Q: What does ML-r²SCAN with HSE06 band edges give for the Si$_\text{Al}$ defect in GaZnAlSe$_{2}$O$_{2}$ (R3m) (remark: further charges may be stable)?
A: The (0/1+) donor level below the conduction band is 0.0 eV.